Properties predicted by machine learning for materials that may not exist:

## Mo (Im-3m), dilute Al solute
ML-r2SCAN meta-GGA results
heat of solution ΔH_sol from the pure element: -0.65 eV